Estimates, from a fitted model

Columns: ML-estimated melting point [K]; ML-estimated bulk modulus B [GPa]; ML-estimated maximum zone-centre phonon frequency [cm⁻¹]; ML-estimated mean atomic volume [Å³]
BaPb2PtO5 (space group P4/mbm): 1474 84 627 16.20
BaTeCl6: 737 18.5 302 29.6
AsF3: 299 9.1 686 16.48
Y2Sn (space group Pnma): 2143 63 189 28.3
CrTl(AsS3)2: 867 25.0 443 22.7
Al2CuS4: 1358 87 450 17.81
CoHg: 1041 107 214 15.84
Si3C3N8: 1110 74 2174 14.47
GeBr2I4: 379 9.2 271 40.3
B3Hf: 3247 246 946 9.38
Ta2Zn3Te8: 1183 26.9 227 29.1
SiP2S5: 629 12.0 662 24.3
H0.05Ag0.95ReO4 (space group I41/a): 706 46.4 1044 13.99
Zn5Se (space group Cmcm): 830 58 236 18.58
GaHBr2: 289 10.8 1648 25.7
Cs3GaCl6: 773 13.2 313 34.2
Br2Te: 495 13.2 221 33.8
AlO: 1923 127 710 12.22
La2Zr2O5S2: 2263 120 623 17.28
F3As0.25P0.75: 269 8.8 936 16.10
C2H2S4O12: 368 14.1 2400 13.11
K3Mn2Nb9O28: 1584 112 920 13.57
ErRu2P2: 2104 158 458 15.22
Cs2TeF6: 792 15.7 535 20.7